Estimated by a model fitted to DFT

surrogate r2SCAN gives the +1 state of mobile interstitial Ga in SiO2 (space group P3221) (α-quartz) a diffusion barrier of 0.27 eV.
estimated HSE06 predicts that the Ge_Hf substitutional defect adjacent to Ga at a site normally held by Hf in Hf0.5Zr0.5O2 in hafnia's polar orthorhombic form, with Hf and Zr in alternate (001) planes (remark: shallow levels aren't counted) has a -1/-3 thermodynamic level (from VBM) of 4.34 eV.
estimated HSE06 gives a complex of gallium in place of one boron atom and yttrium in place of one boron atom in h-BN (space group P63/mmc) (remark: shallow levels aren't counted) a +1/0 charge-state transition energy above the VBM of 1.28 eV.
estimated HSE06 predicts that a Zr_Mo substitution beside F substituting for S in 2H-MoS2 (space group P63/mmc) has a binding energy for all-neutral constituents of 2.12 eV.
ML-HSE06 gives the Na_Al-Zr_Al complex in wurtzite AlN (space group P63mc) (remark: shallow levels aren't counted) a thermodynamic charge transition level (+1/0) from the valence band of 0.79 eV.
ML-predicted HSE06 predicts that Te occupying one C site adjacent to Sb occupying one C site in 4H-SiC (remark: shallow levels aren't counted) has a +3/+1 thermodynamic level below the CBM of 1.18 eV.
ML-estimated HSE06 gives Zn substituting for Si and one N atom in an interstitial position on neighbouring sites in silicon a binding energy (positive if they attract) (Zn_Si(-1) + N_i(+1) → Zn_Si–N_i(0)) of 1.55 eV.
estimated HSE06 predicts that P substituting for N with Mn substituting for Ga as its nearest neighbour in wurtzite GaN has a binding energy of the complex formed via Mn_Ga(0) + P_N(0) → Mn_Ga–P_N(0) of 0.64 eV.
estimated HSE06 gives a complex of lanthanum on the gallium site and a lithium interstitial in β-Ga2O3 (space group C2/m) (remark: shallow levels aren't counted) a thermodynamic +2/+1 level above the valence band of 0.34 eV.
estimated HSE06 predicts that magnesium replacing a germanium atom next to tungsten at a germanium site in rutile GeO2 (remark: shallow levels aren't counted) has a ε(0/-1) measured down from the conduction band edge of 0.23 eV.
surrogate HSE06 predicts that Fe at an interstitial site as a nearest neighbour of the Ti_Sn substitutional defect in litharge-type SnO (remark: shallow levels aren't counted) has a transition level for +2/+1 relative to the VBM of 0.53 eV.
estimated HSE06 gives Hf substituting for Sn beside a Ga atom occupying a Sn site in rutile SnO2 a binding energy (positive if they attract) (Ga_Sn(-1) + Hf_Sn(0) → Ga_Sn–Hf_Sn(-1)) of 0.11 eV.
ML-predicted HSE06 gives an O interstitial beside a Cu_i interstitial in monoclinic HfO2 (space group P21/c) (remark: shallow levels aren't counted) a +2/0 ionization level above the VBM of 1.87 eV.
ML-predicted HSE06 predicts that a vacant Si site paired with a K_i interstitial in zinc-blende SiGe (an ordered alloy) (remark: shallow levels aren't counted) has a thermodynamic charge transition level (0/-1) from the valence band of 0.4 eV.
ML-predicted r2SCAN predicts that As_i in the +1 charge state in In2O3 (space group Ia-3) (bixbyite) has a kinetic barrier to long-range diffusion of 1.21 eV.
ML-estimated HSE06 gives a single H interstitial paired with a single Zr atom replacing Zn at nearest-neighbour distance in InGaZnO4 (space group P2/m) (an ordered alloy) a reaction energy gain for Zr_Zn(+2) + H_i(+1) → Zr_Zn–H_i(+3) of -0.49 eV.